Estimated by a model fitted to DFT

compound & method & remark & work of separation [J/m²] \\
\hline
Pm-3n Nb3Au (110) deposited on I-4 Cu2ZnSnS4 (100) & ML-predicted r2SCAN+rVV10 & this method failed a lab check: work of separation & 2.91 \\
I4/mcm Zr2Ni (110) deposited on P-3m1 CaO2H2 (0001) & ML-predicted r2SCAN+rVV10 & this method failed a lab check: work of separation & 1.15 \\